Machine-learning estimates, not calculations

We ran ML-r2SCAN+rVV10 on hexagonal Hf3Al3C5 (0001) on a rhombohedral AgScO2 (0001) substrate (remark: this method failed a lab check: work of separation) and found that its interfacial work of separation is 2.5 J m-2. We ran ML-r2SCAN+rVV10 on hexagonal Ta2AlC (0001) on a cubic BaMoO3 (110) substrate and found that its interfacial work of separation is 2.8 J m-2. We ran ML-r2SCAN+rVV10 on rocksaline MgMoN2 (0001) on a rhombohedral CuRhO2 (11-20) substrate and found that its interfacial work of separation is 2.7 J m-2. When rhombohedral PtTe (0001) on a cubic CeO2 (111) substrate is calculated with ML-r2SCAN+rVV10 (remark: this method failed a lab check: work of separation), the interfacial work of separation is 0.6 J m-2.